Neural-network predictions for known or invented materials.

[ML-r2SCAN] ScPt4Ga6 (space group No. 166): 700–1350 nm absorption cross section per volume of a sphere in water in the small-particle limit = 5.18 μm²/μm³
[ML-r2SCAN] Ra2ThPd4Au12 (space group No. 6): 700–1350 nm absorption cross section per volume of a sphere in water in the small-particle limit = 5.91 μm²/μm³
[ML-r2SCAN] Ni2ZnGe2 (space group No. 164): 700–1350 nm absorption cross section per volume of a sphere in water in the small-particle limit = 5.43 μm²/μm³
[ML-r2SCAN] Sc2CuAu3 (space group P21): 700–1350 nm absorption cross section per volume of a sphere in water in the small-particle limit = 7.05 μm²/μm³
[ML-r2SCAN+rVV10] La12Y6P6CS9N2 (space group No. 12): 700–1350 nm absorption cross section per volume of a sphere in water in the small-particle limit = 22.4 μm²/μm³
[ML-r2SCAN] Mg12Ti3Zn3Rh2Au15 (space group R3): 700–1350 nm absorption cross section per volume of a sphere in water in the small-particle limit = 3.88 μm²/μm³
[ML-r2SCAN] Li3In4Ag2Sn6 (space group No. 123): 700–1350 nm absorption cross section per volume of a sphere in water in the small-particle limit = 1.71 μm²/μm³
[ML-r2SCAN] Mn8Ga2Al7Sn (space group No. 129): 700–1350 nm absorption cross section per volume of a sphere in water in the small-particle limit = 5.07 μm²/μm³
[ML-r2SCAN] LaPdPtIn2 (space group No. 129): 700–1350 nm absorption cross section per volume of a sphere in water in the small-particle limit = 5.95 μm²/μm³
[ML-r2SCAN] Nb3C2As (space group No. 194): 700–1350 nm absorption cross section per volume of a sphere in water in the small-particle limit = 3.39 μm²/μm³
[ML-r2SCAN] Pd7AsW2P2 (space group No. 139): 700–1350 nm absorption cross section per volume of a sphere in water in the small-particle limit = 3.80 μm²/μm³
[ML-r2SCAN] Hf2RhAu (space group No. 12): 700–1350 nm absorption cross section per volume of a sphere in water in the small-particle limit = 5.04 μm²/μm³
[ML-r2SCAN] Sr2Pd3AgGa4 (space group P-4m2): 700–1350 nm absorption cross section per volume of a sphere in water in the small-particle limit = 3.82 μm²/μm³
[ML-r2SCAN] Sr4Ag2PdPt (space group No. 36): 700–1350 nm absorption cross section per volume of a sphere in water in the small-particle limit = 7.72 μm²/μm³
[ML-r2SCAN] ZrCrCu2Ge4 (space group No. 99): 700–1350 nm absorption cross section per volume of a sphere in water in the small-particle limit = 3.36 μm²/μm³
[ML-r2SCAN] Ba4Pt2Au (space group I-42d): 700–1350 nm absorption cross section per volume of a sphere in water in the small-particle limit = 10.1 μm²/μm³
[ML-r2SCAN] ScTi8Co3Ni2 (space group No. 189): 700–1350 nm absorption cross section per volume of a sphere in water in the small-particle limit = 4.41 μm²/μm³
[ML-r2SCAN] Mg8Ga30SnGe (space group No. 187): 700–1350 nm absorption cross section per volume of a sphere in water in the small-particle limit = 1.00 μm²/μm³
[ML-r2SCAN] Ca4Au5Zn2 (space group No. 10): 700–1350 nm absorption cross section per volume of a sphere in water in the small-particle limit = 6.24 μm²/μm³
[ML-r2SCAN] MgY2 (space group No. 217): 700–1350 nm absorption cross section per volume of a sphere in water in the small-particle limit = 5.68 μm²/μm³
[ML-r2SCAN+rVV10] AuIn2Te4 (space group No. 111): 700–1350 nm absorption cross section per volume of a sphere in water in the small-particle limit = 7.58 μm²/μm³
[ML-r2SCAN] HfRh2Sn2 (space group No. 139): 700–1350 nm absorption cross section per volume of a sphere in water in the small-particle limit = 5.30 μm²/μm³
[ML-r2SCAN] Ba2Rh4SnGe3 (space group P-4m2): 700–1350 nm absorption cross section per volume of a sphere in water in the small-particle limit = 5.95 μm²/μm³
[ML-r2SCAN] Ru14InSe (space group No. 123): 700–1350 nm absorption cross section per volume of a sphere in water in the small-particle limit = 2.18 μm²/μm³